# Output of a DFT surrogate for real and hypothetical materials (not first-principles results)

At the ML-r2SCAN meta-GGA level, Mg2NiAuC (P4/mmm) shows an unscreened free-electron (Drude) plasma energy of 5.2 eV.

According to ML-r2SCAN meta-GGA, AgLi3O2 (P4/nmm) has a predicted minimum direct band gap of 2.6 eV.

At the ML-r2SCAN meta-GGA level, Nb2Co2Ga (P4/mbm) shows a wavelength at the reflectance minimum of 536 nm.

According to ML-r2SCAN+U, the (112) facet of NiSc2O4 (P2_1/c) has an offset of occupied surface levels above the VB edge of 0.24 eV.